At the ML-r2SCAN level, the a-SiO2/a-HfO2 interface with Bi–Sr oxide interlayer (cation ratio 50:50) (remark: a learned potential made the glass; this method failed a lab check; the HfO2 is largely crystalline) shows a ΔVt of -1.039 V. At the ML-r2SCAN level, the a-SiO2/a-HfO2 interface with Al–Ta oxide interlayer (cation ratio 75:25) (remark: a learned potential made the glass; this method failed a lab check; the HfO2 is largely crystalline) shows a ΔVt of 0.147 V. At the ML-r2SCAN level, the a-SiO2/a-HfO2 interface with Pb–Zr oxide interlayer (cation ratio 50:50) (remark: a learned potential made the glass; this method failed a lab check; the HfO2 is largely crystalline) shows a ΔVt of -0.528 V. At the ML-r2SCAN level, the a-SiO2/a-HfO2 interface with Yb–Mo oxide interlayer (cation ratio 75:25) (remark: a learned potential made the glass; this method failed a lab check; the HfO2 is largely crystalline) shows a ΔVt of -0.145 V. At the ML-r2SCAN level, the a-SiO2/a-HfO2 interface with Dy–Gd oxide interlayer (cation ratio 50:50) (remark: a learned potential made the glass; this method failed a lab check; the HfO2 is largely crystalline) shows a ΔVt of -0.416 V. According to ML-r2SCAN, amorphous SiO2/HfO2 with an oxide layer of 50% Li and 50% Sr (remark: a learned potential made the glass; this method failed a lab check; the HfO2 is largely crystalline) has a ΔVt of -1.048 V. According to ML-r2SCAN, the a-SiO2/a-HfO2 interface with Ba–V oxide interlayer (cation ratio 75:25) (remark: a learned potential made the glass; this method failed a lab check; the HfO2 is largely crystalline) has a ΔVt of -1.138 V. According to ML-r2SCAN, SiO2/HfO2 (amorphous, dipole layer: P oxide, cation dose: 10.9×10¹⁴/cm²) (remark: a learned potential made the glass; this method failed a lab check; the HfO2 is largely crystalline) has a ΔVt of -0.478 V. At the ML-r2SCAN level, the a-SiO2/a-HfO2 interface with La–Ta oxide interlayer (cation ratio 75:25) (remark: a learned potential made the glass; this method failed a lab check; the HfO2 is largely crystalline) shows a ΔVt of -0.501 V. At the ML-r2SCAN level, the a-SiO2/a-HfO2 interface with Pr–Ti oxide interlayer (cation ratio 75:25) (remark: a learned potential made the glass; this method failed a lab check; the HfO2 is largely crystalline) shows a ΔVt of -0.460 V. At the ML-r2SCAN level, the a-SiO2/a-HfO2 interface with Dy–Ta oxide interlayer (cation ratio 50:50) (remark: a learned potential made the glass; this method failed a lab check; the HfO2 is largely crystalline) shows a ΔVt of -0.175 V. According to ML-r2SCAN, the a-SiO2/a-HfO2 interface with Mo–Lu oxide interlayer (cation ratio 75:25) (remark: a learned potential made the glass; this method failed a lab check; the HfO2 is largely crystalline) has a ΔVt of -0.166 V. According to ML-r2SCAN, the a-SiO2/a-HfO2 interface with Sn–U oxide interlayer (cation ratio 75:25) (remark: a learned potential made the glass; this method failed a lab check; the HfO2 is largely crystalline) has a ΔVt of -0.071 V. At the ML-r2SCAN level, amorphous SiO2/HfO2 with an oxide layer of 75% La and 25% Ac (remark: a learned potential made the glass; this method failed a lab check; the HfO2 is largely crystalline) shows a ΔVt of -0.637 V. According to ML-r2SCAN, amorphous SiO2/HfO2 with an oxide layer of 75% Zr and 25% P (remark: a learned potential made the glass; this method failed a lab check; the HfO2 is largely crystalline) has a ΔVt of -0.179 V. According to ML-r2SCAN, the a-SiO2/a-HfO2 interface with Ra–Be oxide interlayer (cation ratio 75:25) (remark: a learned potential made the glass; this method failed a lab check; the HfO2 is largely crystalline) has a ΔVt of -0.974 V. At the ML-r2SCAN level, amorphous SiO2/HfO2 with an oxide layer of 75% Sr and 25% Al (remark: a learned potential made the glass; this method failed a lab check; the HfO2 is largely crystalline) shows a ΔVt of -0.889 V. According to ML-r2SCAN, amorphous SiO2/HfO2 with an oxide layer of 50% Ra and 50% Th (remark: a learned potential made the glass; this method failed a lab check; the HfO2 is largely crystalline) has a ΔVt of -0.789 V. According to ML-r2SCAN, amorphous SiO2/HfO2 with an oxide layer of 75% Sn and 25% Sr (remark: a learned potential made the glass; this method failed a lab check; the HfO2 is largely crystalline) has a ΔVt of -0.348 V. At the ML-r2SCAN level, the a-SiO2/a-HfO2 interface with Cs–Ce oxide interlayer (cation ratio 75:25) (remark: a learned potential made the glass; this method failed a lab check; the HfO2 is largely crystalline) shows a ΔVt of -1.641 V. At the ML-r2SCAN level, the a-SiO2/a-HfO2 interface with Y–Pm oxide interlayer (cation ratio 75:25) (remark: a learned potential made the glass; this method failed a lab check; the HfO2 is largely crystalline) shows a ΔVt of -0.435 V. At the ML-r2SCAN level, the a-SiO2/a-HfO2 interface with Cs–Zr oxide interlayer (cation ratio 75:25) (remark: a learned potential made the glass; this method failed a lab check; the HfO2 is largely crystalline) shows a ΔVt of -1.700 V. At the ML-r2SCAN level, the a-SiO2/a-HfO2 interface with Pm–Ta oxide interlayer (cation ratio 75:25) (remark: a learned potential made the glass; this method failed a lab check; the HfO2 is largely crystalline) shows a ΔVt of -0.401 V. According to ML-r2SCAN, an amorphous SiO2–HfO2 dielectric stack whose Nd–Po–O interlayer contains 10.9×10¹⁴ cations per square centimetre (50% Nd and 50% Po) (remark: a learned potential made the glass; this method failed a lab check; the HfO2 is largely crystalline) has a ΔVt of -0.765 V.